Machine-learning estimates, not calculations

Task: estimate the ML-r²SCAN+rVV10 result for cubic GaAs(110)/tetragonal ZnSiAs2(110).
Answer: ideal work of separation 1.73 J m-2

Task: estimate the ML-r²SCAN+rVV10 result for hexagonal Mg(10-10)/CsCl-type PrCd(111).
Answer: ideal work of separation 1.53 J m-2

Q: What does ML-r²SCAN+rVV10 give for hexagonal TaB2(10-11)/monoclinic CoGe(001)?
A: The ideal work of separation is 3.55 J m-2.

Q: What does ML-r²SCAN+rVV10 give for R-3c Ni3C(10-14) on I4/mmm TaNi2(001)?
A: The ideal work of separation is 4.4 J m-2.